Estimates, from a fitted model

For each compound: ML-estimated lattice constant a [Å]; ML-estimated bulk modulus [GPa]; ML-estimated volume per atom V₀ [Å³]
FeTe0.18Se0.82 (#129) 3.81 33 19.90
Zn0.46Fe0.54Cu2GeSe4 (#121) 5.71 66 21.7
Si0.01Ge0.99O2 (#152) 5.04 44 13.36
Sr2FeSi2S7 (#113) 9.7 47 22.9
Mn3CN (#123) 3.57 170 9.96
ZrSnS (#139) 3.79 110 20.2
PrC2Rh3 (P6/mmm) 5.23 200 13.67
CoAgS2 (#122) 5.15 80 17.72
SrGa2Ge4Ir4 (#121) 7.1 150 17.67
Mn4P (#221) 4.82 120 12.41
ZnSeBr (Pa-3) 7.9 24 26.2
LuZnSbO (#129) 4.02 80 18.84
Sc3N2 (#206) 4.61 150 14.03
PrBi0.92W0.08PO (P4/nmm) 4.15 71 21.9
YbTi6Cu6 (#191) 7.0 120 15.43
BaSbSi4Se10 (#130) 10.1 25 27.6
HfTlRh (#189) 7.5 140 18.78
Li16Ta2N8O (#148) 6.9 78 9.67
CsFe0.977Co0.023As (#129) 4.54 24 28.7
Bi2PtAu (#194) 4.35 100 23.4
CsBa2Mg2F9 (R-3m) 6.6 46 16.13
SrInSi4O10 (#130) 8.9 100 13.52
LuGa (#221) 4.18 77 22.2
GaH9C3 (#86) 12.0 9 10.05